Rough figures, taken from calculations and perturbed at random.

If approximate r²SCAN (VASP, relaxed) is used for a-Ti$_{0.50}$Si$_{0.50}$/Si interface model 1 with P_Si in plane 3 (site 2, 4 Si in the first shell), the resulting ΔE$_{seg}$ (bulk reference) is -0.31 eV.
If you need the barrier height for electrons going from WSSe to GaS for monolayer GaS stacked on monolayer WSSe, approximate r²SCAN+rVV10 with HSE06 band edges gives -0.39 eV.
The partition energy E$_{part}$ (in AlAs − in GaAs) for substitutional Mn on the Al or Ga site at the AlAs/GaAs(001) heterointerface (1.56×10¹⁴/cm²), according to approximate HSE06 hybrid DFT, is 0.0 eV.
In approximate r²SCAN+rVV10, the W$_{sep}$ associated with P4$_{2}$/mnm MgTa$_{2}$O$_{6}$(100)/P$\bar{4}$m2 HgCdTe$_{2}$(001) [zincblende (100)] is about 0.85 J/m2.
If approximate r2SCAN meta-GGA is used for Al incorporated on the Ti sublattice paired with a vacancy on the O sublattice in rutile TiO$_{2}$ (P4$_{2}$/mnm) (remark: sensitive to the host's soft mode), the resulting lowest obtained energy ΔE$_{min}$ at 3.49 Å defect spacing and charge +1, measured from the closest-pair configuration is about 0.15 eV.
